Cr₃Zr₃N [R-3m, rhombohedral] was studied in ML-r2SCAN, where its hydrostatic bulk modulus equals 114 GPa.
Within ML-r²SCAN+rVV10, InGe₂Te₄ [I-42d, tetragonal] is found to have a hydrostatic bulk modulus of 26 GPa.
Y₃SbO₃ [C2/m, monoclinic] was studied in ML-r2SCAN, where its hydrostatic bulk modulus equals 105 GPa.
Within ML-r²SCAN+rVV10, BaLaAgSe3 [C2/m] is found to have a hydrostatic bulk modulus of 48 GPa.
Within ML-r²SCAN+rVV10, Co(Zr4H6N8)(N3)2 [P-1] is found to have a hydrostatic bulk modulus of 57 GPa.
Within ML-r2SCAN, Ti₃MnAg₂S₈ [R-3m, rhombohedral] is found to have a hydrostatic bulk modulus of 78 GPa.
Pt₅Y₃ [Cmmm, orthorhombic] was studied in ML-r2SCAN, where its hydrostatic bulk modulus equals 138 GPa.
Within ML-r2SCAN, GaAuPr [P6₃mc, hexagonal] is found to have a hydrostatic bulk modulus of 79 GPa.
Within ML-r²SCAN+rVV10, B9H7BrN2S2 [P21] is found to have a hydrostatic bulk modulus of 17 GPa.
Within ML-r2SCAN, Ba12Ca8Mg9Cu2 [I4/mmm] is found to have a hydrostatic bulk modulus of 15 GPa.
Ti2IrAg3 [P4mm] was studied in ML-r2SCAN, where its hydrostatic bulk modulus equals 144 GPa.
PrBi2In [Fm-3m] was studied in ML-r2SCAN, where its hydrostatic bulk modulus equals 54 GPa.
Within ML-r2SCAN, Fe₇La₁₄Na₂N₁₅ [I4/mmm, tetragonal] is found to have a hydrostatic bulk modulus of 102 GPa.
Within ML-r²SCAN+rVV10, CsPuAs2Se7 [P21/c] is found to have a hydrostatic bulk modulus of 20 GPa.
SnNi₃Au₄Y₂ [P-4m2, tetragonal] was studied in ML-r2SCAN, where its hydrostatic bulk modulus equals 123 GPa.
AlGa₄Pd₃Ca₂ [P-4m2, tetragonal] was studied in ML-r2SCAN, where its hydrostatic bulk modulus equals 87 GPa.
Within ML-r²SCAN+rVV10, ordered RaCa₆Te₅.₅Se₃.₅ [P2₁2₁2₁, orthorhombic] is found to have a hydrostatic bulk modulus of 40 GPa.
Within ML-r2SCAN, Au₄Ru₉Ir₈Co₃Y₁₂ [P-62m, hexagonal] is found to have a hydrostatic bulk modulus of 154 GPa.
Sn₂InRh₂ [Pmmn, orthorhombic] was studied in ML-r2SCAN, where its hydrostatic bulk modulus equals 130 GPa.
Within ML-r2SCAN, Al₅Y₃CaO₁₃ [Pm, monoclinic] is found to have a hydrostatic bulk modulus of 204 GPa.
SnCuPdMg [F-43m, cubic] was studied in ML-r2SCAN, where its hydrostatic bulk modulus equals 109 GPa.
Ba3Zn20Ga11Sn2Rh3 [Pm] was studied in ML-r2SCAN, where its hydrostatic bulk modulus equals 71 GPa.
Within ML-r2SCAN, Y6Ir5Au [Cmmm] is found to have a hydrostatic bulk modulus of 133 GPa.
Within ML-r²SCAN+U, V₃NiO₈ [C2, monoclinic] is found to have a hydrostatic bulk modulus of 9 GPa.